Estimates from a network trained on simulations for possibly hypothetical materials (not calculations):

[ML-r²SCAN] Be2Ge2B6As3P2 in No. 9, for T = 300 K: 50% thermal conductivity accumulation frequency = 77.6 cm⁻¹
[ML-r2SCAN+rVV10] Au3PSe4 in No. 31, for T = 300 K: 50% thermal conductivity accumulation frequency = 20.0 cm⁻¹
[ML-r²SCAN] K2Ba2TeO6 in No. 15, for T = 300 K: 50% thermal conductivity accumulation frequency = 46.8 cm⁻¹
[ML-r²SCAN] CaScO(CO3) in No. 62, for T = 300 K: 50% thermal conductivity accumulation frequency = 80.6 cm⁻¹
[ML-r²SCAN] thallium niobium selenide Tl3NbSe4 in No. 215, for T = 300 K: 50% thermal conductivity accumulation frequency = 21.3 cm⁻¹
[ML-r2SCAN+rVV10] CsK2PaPbCl9 in No. 164, for T = 300 K: 50% thermal conductivity accumulation frequency = 23.5 cm⁻¹
[ML-r2SCAN+U] nickel molybdenum oxide NiMoO3 in No. 2, for T = 300 K: 50% thermal conductivity accumulation frequency = 75.7 cm⁻¹
[ML-r2SCAN+rVV10] Mg3Po2Se in No. 9, for T = 300 K: 50% thermal conductivity accumulation frequency = 24.9 cm⁻¹
[ML-r²SCAN] thallium lanthanum molybdenum oxide TlLaMo2O8 in No. 126, for T = 300 K: 50% thermal conductivity accumulation frequency = 65.0 cm⁻¹
[ML-r2SCAN+rVV10] MgCd6Hg2Te4Se2O3 in No. 82, for T = 300 K: 50% thermal conductivity accumulation frequency = 21.6 cm⁻¹
[ML-r2SCAN+rVV10] BiSb3Se6 in R3m, at 300 K: 50% thermal conductivity accumulation frequency = 29.0 cm⁻¹
[ML-r²SCAN] ThCr2CN3 in No. 43, for T = 300 K: 50% thermal conductivity accumulation frequency = 60.8 cm⁻¹
[ML-r2SCAN+U] La2CrSbO7 in No. 74, for T = 300 K: 50% thermal conductivity accumulation frequency = 59.9 cm⁻¹
[ML-r²SCAN] RbAsP4O12 in No. 15, for T = 300 K: 50% thermal conductivity accumulation frequency = 57.3 cm⁻¹
[ML-r²SCAN] Ca4P6N12Te in No. 217, for T = 300 K: 50% thermal conductivity accumulation frequency = 116 cm⁻¹
[ML-r2SCAN+U] perovskite dysprosium manganite, for T = 300 K: 50% thermal conductivity accumulation frequency = 63.6 cm⁻¹
[ML-r²SCAN] aluminum nickel oxide Al2Ni11O13 in No. 12, for T = 300 K: 50% thermal conductivity accumulation frequency = 79.6 cm⁻¹
[ML-r²SCAN] LiYbSiO4 in No. 62, for T = 300 K: 50% thermal conductivity accumulation frequency = 54.4 cm⁻¹
[ML-r²SCAN] calcium platinum oxide Ca4PtO6 in No. 167, for T = 300 K: 50% thermal conductivity accumulation frequency = 76.7 cm⁻¹
[ML-r2SCAN+U] ordered LiNbAl0.5Ga0.5HO5 in No. 2, for T = 300 K: 50% thermal conductivity accumulation frequency = 66.5 cm⁻¹
[ML-r²SCAN] ZrZn6MoSe8S2 in No. 2, for T = 300 K: 50% thermal conductivity accumulation frequency = 33.7 cm⁻¹
[ML-r²SCAN] rubidium thorium fluoride Rb2ThF6 in No. 71, for T = 300 K: 50% thermal conductivity accumulation frequency = 42.4 cm⁻¹
[ML-r²SCAN] C2H3N3OS in No. 2, for T = 300 K: 50% thermal conductivity accumulation frequency = 53.3 cm⁻¹
[ML-r2SCAN+rVV10] BiInSeTe2 in No. 11, for T = 300 K: 50% thermal conductivity accumulation frequency = 23.0 cm⁻¹